ML-r2SCAN predicts that K2SSe3ThZn [#120] has an electronic part of the relative permittivity at the r²SCAN level of 5.13.

ML-HSE06 + SOC gives the Si$_{0.96875}$Sn$_{0.03125}$/Si$_{0.71875}$Ge$_{0.1875}$Sn$_{0.09375}$ heterojunction grown on Ge(001) (remark: this method failed a lab check) a conduction band offset (Si$_{0.71875}$Ge$_{0.1875}$Sn$_{0.09375}$ relative to Si$_{0.96875}$Sn$_{0.03125}$) of 0.30 eV.

ML-r2SCAN+rVV10 predicts that Pb$_{2}$EuI$_{6}$ [R$\bar{3}$m, #166] has an effective mass of electrons of 0.44 mₑ.

ML-r2SCAN+rVV10 predicts that ordered K$_{0.5}$Na$_{0.5}$Be$_{4}$AlSb$_{3}$As [Imm2, #44] has a predicted E$_{gap}$ of 0.76 eV.

ML-DD-RSH-CAM gives Cu vacancy in Cu2Al2TeS3 [C2] (remark: further charges may be stable) a trap level E$_{t}$ − E$_{v}$ (0/−1) of 0.21 eV.

ML-r2SCAN with HSE06 band edges predicts that a vacancy on the Ag sublattice in AgGaS$_{2}$ [I$\bar{4}$2d, #122] (optimal growth conditions for forming the defect) (remark: further charges may be stable) has a formation energy ΔE$_{f}$ with the Fermi level at the center of the bandgap of 0.00 eV.

ML-r2SCAN+rVV10 predicts that the Pb(111)/single-layer Bi$_{2}$Te$_{3}$ junction has a work per unit area to rigidly separate the interface of 0.43 J/m^2.

ML-r2SCAN+rVV10 predicts that amorphous Ni91B9 oxide (remark: a learned potential made the glass) has a Young's modulus E of 99 GPa.

ML-r2SCANh gives YRh(BO3)2 [R-3] (remark: without LO-TO splitting) a highest-frequency Γ mode without LO–TO splitting of 1282 cm-1.

ML-r2SCAN gives Ti$_{3}$Co$_{3}$GaSiAs [P2$_{1}$2$_{1}$2$_{1}$, #19] a predicted E$_{gap}$ of 0.00 eV.

ML-r2SCAN+rVV10 with HSE06 band edges gives tetragonal AgAlSe$_{2}$(101) on rhombohedral In$_{6}$WO$_{12}$(0001) a valence band offset (AgAlSe$_{2}$ relative to In$_{6}$WO$_{12}$) of 2.57 eV.

ML-r2SCAN+U and HSE06 predicts that CdNiThO4 [Imma] has a clamped-ion dielectric permittivity ε(∞) of 4.12.

ML-r2SCAN predicts that ScZnCuIn [F$\bar{4}$3m, #216] has a formation enthalpy of -0.33 eV/atom.

ML-r2SCAN with HSE06 band edges predicts that Si on Be's site in Sr3Be4Si4B4O21 [P21] (in the growth that favours it most) (remark: further charges may be stable) has a formation energy ΔE$_{f}$ with the Fermi level at the center of the bandgap of 1.33 eV.

ML-r2SCAN+rVV10 with HSE06 band edges gives monolayer Bi2Se3 on WSi2(110) (remark: this method failed a lab check) an n-type Schottky barrier height of -0.74 eV.

ML-r2SCAN+rVV10 predicts that Cs$_{2}$Be$_{6}$Cd$_{3}$H$_{2}$S$_{21}$ [Fdd2, #43] has a B$_{0}$ of 29.7 GPa.

ML-HSE06 predicts that TlIn7S12 [R-3c] has a predicted E$_{gap}$ of 1.19 eV.

ML-r2SCAN gives the ordered AgGa$_{0.125}$Al$_{0.875}$O$_{2}$(10$\bar{1}$) surface [P1, #1] (from the bulk band edges) an ionization energy of 5.97 eV.

ML-RPBE predicts that the (110) surface of TiCoIr2 [Pn-3] has an adsorption energy of atomic oxygen at the GGA-RPBE level of -0.75 eV.

ML-r2SCAN+rVV10 predicts that amorphous Zn69Pt23In8 oxide (remark: a learned potential made the glass) has a volumetric mass density of 6.63 g/cm3.

ML-r2SCAN+rVV10 predicts that amorphous Si60La24Al16 oxynitride with 25% N (remark: a learned potential made the glass) has a Young's modulus E of 103 GPa.

ML-r2SCAN gives NbNi$_{4}$Rh [F$\bar{4}$3m, #216] a room-temperature resistivity of 28.7 uOhm cm.

ML-r2SCAN predicts that ordered Ac$_{2}$Hf$_{0.5}$Zr$_{0.5}$S$_{5}$ [Pnma, #62] has an effective mass of electrons of 0.95 mₑ.

ML-r2SCAN+rVV10 predicts that Ba3WO5 [P4/mmm] has a formation enthalpy of -2.75 eV/atom.